These calculated values have been blurred a little, so none is exact

{"formula": "rutile SnO2", "sg": "P42/mnm", "case": "F_O-H_i complex", "xc": "approximate HSE06", "binding energy (positive if they attract) (Fermi level at the conduction band's bottom) [eV]": -0.21}
{"formula": "HfO2", "sg": "Pca21", "case": "Ti on Hf's site next to Y on Hf's site", "xc": "approximate HSE06", "neutral binding energy [eV]": 0.71}
{"formula": "SiGe, ordered as zinc blende (the real alloy is random)", "case": "nearest-neighbour configuration of substitutional C on the Si site and Sn occupying one Ge site", "xc": "approximate HSE06", "remark": "C_Si–Sn_Ge(0) can rearrange into a lower defect; C_Si(0) can rearrange into a lower defect; Sn_Ge(0) can rearrange into a lower defect", "binding energy (positive if they attract) (Fermi level at mid-gap) [eV]": 0.54}
{"formula": "HfZrO4", "sg": "Pc", "case": "Ta-on-Hf substitution next to O at an interstitial site, an ordered alloy", "xc": "approximate HSE06", "fixed-charge binding energy for Ta_Hf(+1) + O_i(-2) → Ta_Hf–O_i(-1) [eV]": 0.25}